# Learned estimates of DFT results for known or invented materials (not simulated directly)

ML-r²SCAN+rVV10 with HSE06 band edges predicts that a Pt(111) [Fm-3m]/Bi₂GeO₅(110) [Cmc2₁] stack (remark: this method failed a lab check) has an electron injection barrier of 1.64 eV.

ML-r²SCAN+rVV10 with HSE06 band edges predicts that a Nb₃Pt(110) [Pm-3n]/CaPdF₆(01-12) [R-3] stack (remark: this method failed a lab check) has an electron injection barrier of 0.98 eV.

ML-r²SCAN+rVV10 with HSE06 band edges gives a NbIr₃(110) [Pm-3m]/InSe(0001) [P6₃/mmc] stack (remark: this method failed a lab check) an electron injection barrier of 0.43 eV.

ML-r²SCAN+rVV10 with HSE06 band edges gives a BaNb₄O₆(001) [P4/mmm]/BaCu₂S₂(100) [Pnma] stack (remark: this method failed a lab check) an electron injection barrier of 0.92 eV.

ML-r²SCAN+rVV10 with HSE06 band edges gives P63/mmc Ti(0001) on Pnma ThS2(100) (remark: this method failed a lab check) an electron injection barrier of -0.23 eV.

ML-r²SCAN+rVV10 with HSE06 band edges predicts that a Mo(100) [Im-3m]/TlSbTe₂(0001) [R-3m] stack (remark: this method failed a lab check) has an electron injection barrier of -0.20 eV.

ML-r²SCAN+rVV10 with HSE06 band edges gives a VH₂(110) [Fm-3m]/MgF₂(101) [P4₂/mnm] stack, lattice match 2 (remark: this method failed a lab check) an electron injection barrier of 2.71 eV.

ML-r²SCAN+rVV10 with HSE06 band edges predicts that a Co₂Si(001) [Pnma]/Cs₂TeCl₆(100) [Fm-3m] stack, lattice match 3 (remark: this method failed a lab check) has an electron injection barrier of 1.32 eV.

ML-r²SCAN+rVV10 with HSE06 band edges gives a Sc₂C(0001) [P-3m1]/GaP(110) [F-43m] stack (remark: this method failed a lab check) an electron injection barrier of 1.10 eV.

ML-r²SCAN+rVV10 with HSE06 band edges predicts that a Co₂Si(001) [Pnma]/TiS₃(001) [P2₁/m] stack (remark: this method failed a lab check) has an electron injection barrier of 0.18 eV.

ML-r²SCAN+rVV10 with HSE06 band edges predicts that a MnAs(10-10) [P6₃/mmc]/GeAsSe(001) [Pnna] stack (remark: this method failed a lab check) has an electron injection barrier of 0.89 eV.

ML-r²SCAN+rVV10 with HSE06 band edges gives a Co₂Si(001) [Pnma]/Sr₂B₂O₅(001) [P2₁/c] stack (remark: this method failed a lab check) an electron injection barrier of 2.17 eV.

ML-r²SCAN+rVV10 with HSE06 band edges gives P63/mmc AuSn(10-11) on Fm-3m GeTe(100) (remark: this method failed a lab check) an electron injection barrier of 0.37 eV.

ML-r²SCAN+rVV10 with HSE06 band edges predicts that a ZrTe₂(0001) [P-3m1]/CdSiAs₂(101) [I-42d] stack (remark: this method failed a lab check) has an electron injection barrier of 1.26 eV.

ML-r²SCAN+rVV10 with HSE06 band edges gives Cmcm LaRh(010) on P63mc CdSe(11-20) (remark: this method failed a lab check) an electron injection barrier of -0.16 eV.

ML-r²SCAN+rVV10 with HSE06 band edges predicts that a WP₂(010) [Cmc2₁]/MgSe(100) [Fm-3m] stack (remark: this method failed a lab check) has an electron injection barrier of 1.41 eV.

ML-r²SCAN+rVV10 with HSE06 band edges predicts that I41/amd YSi2(001) on Pnnm PtO2(100) (remark: this method failed a lab check) has an electron injection barrier of 0.90 eV.

ML-r²SCAN+rVV10 with HSE06 band edges gives a SrGa₄(101) [I4/mmm]/AlN(10-10) [P6₃mc] stack (remark: this method failed a lab check) an electron injection barrier of 2.61 eV.

ML-r²SCAN+rVV10 with HSE06 band edges gives an Au(111) [Fm-3m]/Ba₃P₁₄(011) [P2₁/c] stack (remark: this method failed a lab check) an electron injection barrier of 1.00 eV.

ML-r²SCAN+rVV10 with HSE06 band edges gives a NdSb(100) [Fm-3m]/Bi₂Se₃(0001) [R-3m] stack (remark: this method failed a lab check; 4f levels left out) an electron injection barrier of -0.90 eV.

ML-r²SCAN+rVV10 with HSE06 band edges predicts that an YP(100) [Fm-3m]/ZrO₂(001) [P4₂/nmc] stack (remark: this method failed a lab check) has an electron injection barrier of 1.30 eV.

ML-r²SCAN+rVV10 with HSE06 band edges predicts that a Sc₂C(0001) [P-3m1]/BiVO₄(010) [C2/c] stack (remark: this method failed a lab check) has an electron injection barrier of 0.31 eV.

ML-r²SCAN+rVV10 with HSE06 band edges gives a Ti₃Se₄(10-10) [P6₃/m]/Zr₃GeO₈(001) [I-42m] stack, lattice match 2 (remark: this method failed a lab check) an electron injection barrier of 1.05 eV.

ML-r²SCAN+rVV10 with HSE06 band edges predicts that a Co(100) [Fm-3m]/HfZrO₄(101) [P-1] [baddeleyite (-101)] stack (remark: this method failed a lab check) has an electron injection barrier of 1.70 eV.